ML-DFT-r2SCAN predicts that Co₃Si₅ (space group P4̄n2) has a predicted band-gap energy of 0.00 eV.